Task: estimate the ML-r²SCAN result for Ti<sub>4</sub>Mo<sub>3</sub> (I4/mmm).
Answer: real permittivity ε′ at 633 nm -2

Task: estimate the ML-r²SCAN result for Li2LaTa2O7 (I4/mmm).
Answer: real permittivity ε′ at 633 nm 2

Q: What does ML-r²SCAN give for Sr2Pd6BAs (R-3m)?
A: The real permittivity ε′ at 633 nm is 0.

Q: What does ML-r²SCAN+rVV10 give for LaSrAuAl (R3m)?
A: The real permittivity ε′ at 633 nm is -7.

Task: estimate the ML-r²SCAN result for Y<sub>2</sub>Au<sub>6</sub>Si (C2/m).
Answer: real permittivity ε′ at 633 nm -7

Task: estimate the ML-r²SCAN result for Zr<sub>2</sub>Zn<sub>3</sub>Al<sub>9</sub> (Cmcm).
Answer: real permittivity ε′ at 633 nm -3

Q: What does ML-r²SCAN give for La2AuGa3 (Fmmm)?
A: The real permittivity ε′ at 633 nm is 2.

Task: estimate the ML-r²SCAN result for ErNiHf2 (Cmcm).
Answer: real permittivity ε′ at 633 nm -1